compound & theory & remark & conduction band step from the first layer to the second layer [eV] \\
\hline
interface of AgNbO3 with Sr0.5Ba0.5TiO3, pseudomorphic on LaAlO3(001) & an ML model of a dielectric-dependent hybrid + SOC & this method failed a lab check & 0.60 \\